zirconia (ZrO$_{2}$) (No. 14), Al$_{Zr}$; ML-HSE06 hybrid DFT (remark: further charges may be stable); (-1/0) CTL above the VBM 0.94 eV